# Output of a DFT surrogate for possibly hypothetical materials

ML-r2SCAN run on GdB6 on Ge(111) finished: interface energy = 0.94 J/m²
ML-r2SCAN run on TiSi/AlN(000-1) Schottky junction finished: interface energy = 2.26 J/m²
ML-r2SCAN run on Ta2Se on ZnTe(001) finished: interface energy = 0.18 J/m²
ML-r2SCAN run on TiAl2 on AlGaN2(10-10) finished: interface energy = 0.85 J/m²
ML-r2SCAN run on Ti2N/H-terminated diamond(111) Schottky junction finished: interface energy = 1.35 J/m²
ML-r2SCAN run on Ni2In3/AlGaAs2(001) Schottky junction finished: interface energy = 0.94 J/m²
ML-r2SCAN run on MgIr2/CdZnTe2(001) Schottky junction finished: interface energy = 0.65 J/m²
ML-r2SCAN run on ScCu/AlGaN2(10-10) Schottky junction finished: interface energy = -1.49 J/m²
ML-r2SCAN run on YRh5/H-terminated diamond(001) Schottky junction finished: interface energy = 1.36 J/m²
ML-r2SCAN run on Nb3Ge on GaN(0001) finished: interface energy = 0.78 J/m²
ML-r2SCAN run on PdCoO2/BP(001) Schottky junction finished: interface energy = -1.92 J/m²
ML-r2SCAN run on Sr/AlP(110) Schottky junction finished: interface energy = -1.19 J/m²
ML-r2SCAN run on ScNiGa2/SiGe(001) Schottky junction finished: interface energy = 0.67 J/m²
ML-r2SCAN run on RuGa on c-BN(001) finished: interface energy = 4.45 J/m²
ML-r2SCAN run on MoB/AlN(0001) Schottky junction finished: interface energy = 3.04 J/m²
ML-r2SCAN run on ScCu2Ga/GaSb(110) Schottky junction finished: interface energy = 0.27 J/m²
ML-r2SCAN run on ScAg/3C-SiC(001) Schottky junction finished: interface energy = 1.19 J/m²
ML-r2SCAN run on PdGe/diamond(111) Schottky junction finished: interface energy = 3.84 J/m²
ML-r2SCAN run on GdSi2/diamond(110) Schottky junction finished: interface energy = 3.47 J/m²
ML-r2SCAN run on LaSe on 6H-SiC(000-1) finished: interface energy = 2.04 J/m²
ML-r2SCAN run on RhSn2/6H-SiC(0001) Schottky junction finished: interface energy = 1.47 J/m²
ML-r2SCAN run on AuGa2/α-Ga2O3(0001) Schottky junction finished: interface energy = 1.01 J/m²
ML-r2SCAN run on YGa2/Ga2AsSb(001) Schottky junction finished: interface energy = 0.29 J/m²
ML-r2SCAN run on MgB2 on BAs(001) finished: interface energy = 1.12 J/m²